{"compound": "MnZnCuPd8", "space_group": "P-6m2", "method": "ML-r2SCAN", "estimated energy gap [eV]": 0.0}